These calculated values have been blurred a little, so none is exact.

With the approximate r2SCAN+rVV10 with HSE06 band edges functional, the conduction band offset ΔE_c (positive if lower in SnS) for the HfS3/SnS vdW heterojunction works out to -1.28 eV.
Here the conduction band offset ΔE_c (positive if lower in Al0.125Ga0.875P) for the interface of Al0.125Ga0.875P with Al0.25Ga0.75P, strained to GaP (001) is given by approximate HSE06 with spin–orbit coupling as about -0.1 eV.
The three-dimensional migration energy for Ni migration by the interstitial mechanism in C (Fd-3m, diamond-cubic, charge 0), according to approximate HSE06, is 0.7 eV.
The approximate r2SCAN+rVV10 value of the work of separation W_sep for the Nb3B4 (001) [Immm]/CaSc2O4 (001) [Pnma] interface (remark: this method failed a lab check: work of separation) is 2.59 J/m2.
The approximate r2SCAN with HSE06 band edges prediction for the n-SBH of the Ga2AsP (001)/Al interface (remark: this method failed a lab check: a barrier's change between two contacts on one III–V crystal; this method failed a lab check: a barrier's change between two nitrides or other such compounds on Si or Ge) is about 1.40 eV.
Using approximate r2SCAN (VASP, on a learned potential's structure, cutoff ev: 450, mesh ang: 32, semicore: True), we find that the segregation energy per defect for the Σ3(111) GB in Mo with a vacancy at its large-volume site is about -3.22 eV.
We consider a zinc–oxygen divacancy in GaInO4Zn (P2/m, monoclinic, ordered arrangement of the alloy atoms) (remark: at or just beyond a band edge in HSE06), for which the approximate r²SCAN transition level (-2/0) above E_v is 2.23 eV.
[approximate r2SCAN+rVV10 with HSE06 band edges] The conduction band offset ΔE_c (positive if lower in PdSe2) for the MoSTe/PdSe2 vdW heterojunction is 0.5 eV.
The energy at the top of the highest solute-atom jump for B migration by the vacancy mechanism in Si (Fd-3m, diamond-cubic, on Si's site, paired with a vacancy of Si, charge -1, unpaired electrons: 2), according to approximate r²SCAN, is 2.89 eV.
Based on approximate r2SCAN+rVV10 with HSE06 band edges, the valence band offset ΔE_v (positive if lower in MgAl2Se4) for the MgAl2Se4/SnS vdW heterojunction (remark: this method failed a lab check: barrier for holes) is estimated at about 0.15 eV.
Result for C_Si on the film side of the a-Ti0.50(Si,Ge)0.50/Si0.5Ge0.5 contact (wide sample 3, site 7, neighbors: 7 Ti + 2 Ge + 1 Si), approximate r2SCAN (VASP, relaxed) level, energy of segregation from the bulk: -0.77 eV.
In the approximate HSE06 description of N on O's site next to interstitial H in θ-Al2O3 (C2/m), the E_b (energy cost of separating the pair) for neutral defects is about 4.60 eV.
Note on diffusion of the Al_B-V_B complex in zinc-blende BN (q=-3): energy at the top of the highest solute-atom jump with approximate HSE06 is 0.2 eV.
When Ru migration by the interstitial mechanism in ZrSiO4 (I41/amd, zircon-type, charge +2) (remark: At the highest saddle the closed shell isn't the lowest electronic state; If the spin changes on the way, to 2 unpaired electrons, the barrier in r2SCAN could be as low as 1.82 eV; If the spin changes on the way, to 2 unpaired electrons, the barrier in HSE06 could be as low as 1.93 eV) is treated with approximate r²SCAN, the upper bound on the 3D migration barrier is 4.13 eV.
